Predictions of a model fitted to DFT for known or invented materials (not calculations)

| Formula | Space group | Case | Theory | Remark | Result |
|---|---|---|---|---|---|
| BaMg2Bi2 (01-11) | No. 164 | - | ML-DFT (r2SCAN) | - | ionization potential (IP) 3.84 eV |
| SrCu4Ni8 (001) | No. 139 | - | ML-DFT (r2SCAN) | - | electron work function 3.54 eV |
| amorphous Co72Mo18Sc10 | - | - | ML-DFT (r2SCAN) | a learned potential made the glass | formation energy 0.13 eV/atom |
| AlF3(01−12) with an Au(111) overlayer | - | - | ML-r²SCAN+rVV10 | this method failed a lab check | interface separation energy 0.30 J/m^2 |
| Se-Ge-As-S glass (36 at.% Ge, 12 at.% As and 9 at.% S, balance Se) | - | - | ML-r²SCAN with HSE06's shift | a learned potential made the glass; this method failed a lab check | predicted Tauc optical gap 1.23 eV |
| CdAlBiTe (230) | No. 31 | from the bulk band edges | ML-r²SCAN+rVV10 | - | ionization potential (IP) 4.82 eV |
| Al2SiO5(101) with a Cd(0001) overlayer | - | - | ML-r²SCAN+rVV10 | this method failed a lab check | interface separation energy 0.44 J/m^2 |
| LaCu3Ga4O12 | Im-3 | - | ML-r²SCAN+U | - | effective mass of holes 3.06 m₀ |